Within ML-DFT (r2SCAN), Hf4Mg3Ga3N8 (Fmm2) is found to have a reflectivity at 450 nm of 27 %. Within ML-DFT (r2SCAN), Sc3Pd6Ru2Rh3 (Amm2) is found to have a reflectivity at 450 nm of 59 %. Within ML-DFT (r2SCAN), La2RhGa10 (I4/mmm) is found to have a reflectivity at 450 nm of 59 %. Ca2PdHf3 (R-3m) was studied in ML-DFT (r2SCAN), where its reflectivity at 450 nm equals 52 %. Within ML-DFT (r2SCAN), Pt8Cd2Ga (C2/m) is found to have a reflectivity at 450 nm of 59 %. Sr4RhZn2Al (R-3m) was studied in ML-DFT (r2SCAN), where its reflectivity at 450 nm equals 52 %. Within ML-r²SCAN+rVV10, Sr9Y4Pd2Pt9 (P4/mmm) is found to have a reflectivity at 450 nm of 41 %. Within ML-DFT (r2SCAN), TiW2Ge2 (P4/mbm) is found to have a reflectivity at 450 nm of 47 %. Within ML-DFT (r2SCAN), ThAg3Ru (Cm) is found to have a reflectivity at 450 nm of 52 %. ScInBi (I4/mmm) was studied in ML-r²SCAN+rVV10, where its reflectivity at 450 nm equals 54 %. Within ML-DFT (r2SCAN), TeAu11Ga (C2/m) is found to have a reflectivity at 450 nm of 56 %. TiMnGa2 (I4/mmm) was studied in ML-DFT (r2SCAN), where its reflectivity at 450 nm equals 50 %. Within ML-DFT (r2SCAN), Sr2Mg2Ca15 (Amm2) is found to have a reflectivity at 450 nm of 65 %. Ba3Mg9Ge6Pd2Ru2 (C2/m) was studied in ML-DFT (r2SCAN), where its reflectivity at 450 nm equals 45 %. Within ML-DFT (r2SCAN), As2CaIn3Si4 (P-4m2) is found to have a reflectivity at 450 nm of 49 %. Within ML-DFT (r2SCAN), Cu2TiSb (P4/mmm) is found to have a reflectivity at 450 nm of 47 %. Within ML-DFT (r2SCAN), Sc9In5Ir4Ru (Cm) is found to have a reflectivity at 450 nm of 47 %. AuPt3O8 (P63mc) was studied in ML-DFT (r2SCAN), where its reflectivity at 450 nm equals 26 %. Within ML-DFT (r2SCAN), Ti4MoCo3 (P4/mmm) is found to have a reflectivity at 450 nm of 56 %. Within ML-DFT (r2SCAN), MgRu4 (P4/mmm) is found to have a reflectivity at 450 nm of 69 %. Hf2Pd3P3 (Pnma) was studied in ML-DFT (r2SCAN), where its reflectivity at 450 nm equals 46 %. Hf6Os5Co (F-43m) was studied in ML-DFT (r2SCAN), where its reflectivity at 450 nm equals 47 %. Within ML-DFT (r2SCAN), RhCu5Al6 (Cmmm) is found to have a reflectivity at 450 nm of 63 %. Within ML-DFT (r2SCAN), NiIr5Au4 (P4/mmm) is found to have a reflectivity at 450 nm of 65 %. Within ML-DFT (r2SCAN), Sr6Al7Ga2Ag13 (P-3m1) is found to have a reflectivity at 450 nm of 57 %. Within ML-DFT (r2SCAN), Co2ZnSc (Fm-3m) is found to have a reflectivity at 450 nm of 49 %. AgY4Al3 (C2/m) was studied in ML-DFT (r2SCAN), where its reflectivity at 450 nm equals 48 %. Co3Zn5 (I4/mmm) was studied in ML-DFT (r2SCAN), where its reflectivity at 450 nm equals 49 %. Pt4Au2Si7 (C2/m) was studied in ML-DFT (r2SCAN), where its reflectivity at 450 nm equals 48 %. BaGd3As3Ir4O6 (P4/nmm) was studied in ML-DFT (r2SCAN), where its reflectivity at 450 nm equals 34 %. Within ML-DFT (r2SCAN), BaPd2AuP (P4/nmm) is found to have a reflectivity at 450 nm of 42 %. Within ML-r²SCAN+rVV10, Ra9Al3PbO5 (P4mm) is found to have a reflectivity at 450 nm of 31 %.